These calculated values have been blurred a little, so none is exact.

The approximate r2SCAN meta-GGA result for the lowest energy found relative to the nearest-neighbour configuration for defects 3.74 Å apart in charge state +1 of O on N's site next to Sc on Ga's site in wurtzite GaN (P63mc) is 0.2 eV.
If you need the lowest energy found relative to the nearest-neighbour configuration for defects 4.61 Å apart in charge state +1 for the N_O–V_O center in m-HfO2, approximate r2SCAN meta-GGA gives about 0.32 eV.
For a system consisting of the N_As–O_As center in As1 Ga1, the approximate r2SCAN meta-GGA lowest energy found relative to the nearest-neighbour configuration for defects 5.67 Å apart in charge state +1 is about 0.2 eV.
Applied to the F_O–Lu_Hf center in monoclinic HfO2 (P2_1/c, no. 14), approximate r2SCAN meta-GGA gives the lowest energy found relative to the nearest-neighbour configuration for defects 3.92 Å apart in charge state 0 as about 0.5 eV.
